Machine-learning estimates, not calculations

According to surrogate r2SCAN+rVV10, Ga4GeO8(20-1)/Sb2Te3(0001) has an interface separation energy of 0.32 J/m^2.
At the surrogate r2SCAN+rVV10 level, InAs(111)A/ThCl4(100) shows an interface separation energy of 0.37 J/m^2.